{"compound": "crystalline tantalum carbide gate on a-HfSiO4", "method": "ML-r2SCAN meta-GGA", "remark": "a learned potential made the glass", "rigid work of separation [J/m²]": 1.3}
{"compound": "crystalline Ir3MoN4 on amorphous HfSiO4 with 4.5 O/nm² between them", "method": "ML-r2SCAN meta-GGA", "remark": "a learned potential made the glass", "rigid work of separation [J/m²]": 1.9}